Estimates, from a fitted model

For each compound: ML-estimated fusion temperature [K]; ML-estimated volume per atom V₀ [Å³]; ML-estimated thermal conductivity κ [W/(m K)]; ML-estimated enthalpy of formation [eV per atom]
MoS4Sr = 1284 25.0 2.1 -1.1
GdTi = 1498 24.8 12 -0.05
Dy2SrTe4 = 1698 33.8 1.1 -1.7
SbIO = 747 25.4 1.5 -0.9
AlF4Li = 985 10.34 7.0 -3.7